We used a machine-learned model to estimate what the named method would give for every value below; these are not calculations or measurements. Some random noise has been added.

Question: For an interstitial Na atom at the Si(001) face beneath a layer of amorphous Tb2O3 (remark: an idealized interface; a learned potential made the glass), what is the segregation energy per atom (most stable interface position minus a position inside the semiconductor) in ML-r2SCAN? Answer: -2.81 eV.
Question: For an interface between Ag and Si(110) containing the C interstitial (remark: an idealized interface), what is the best-site segregation energy in ML-r2SCAN? Answer: -1.64 eV.
ML-r2SCAN puts the solute segregation energy (energy with the dopant at its preferred interface site less that with it in the semiconductor) for interstitial Pt located at the Ge(111)/Bi boundary (remark: an idealized interface) at about -0.9 eV.
For the segregation energy (energy change on moving the dopant from inside the semiconductor to its most stable interface site) for the Ni2Si/Ge(110) interface with interstitial Pt (remark: an idealized interface), the ML-r2SCAN value is -1.86 eV.
For the best-site segregation energy (interface minus semiconductor interior) of one Mg atom in place of a host Si atom at the boundary between Si(111) and a film of ScPt (relaxed from COD 1523662) (remark: an idealized interface), ML-r2SCAN yields about -2.12 eV.
With ML-r2SCAN, the segregation energy per dopant atom for a single vanadium interstitial at the interface between HfRh3 and Si(110) (remark: an idealized interface) is about -2.80 eV.
